| crystal | space group | case | method | result |
|---|---|---|---|---|
| Sc2CuTe4 | P21 | neutral Cu vacancy, Cu-rich | ML-r2SCAN+rVV10 | formation enthalpy 0.46 eV |
| Mg2Ge (110) on a CaGeN2 (001) substrate | - | - | ML-r2SCAN+rVV10 with HSE06 band edges | band offset VBM(Mg2Ge) − VBM(CaGeN2) 1.75 eV |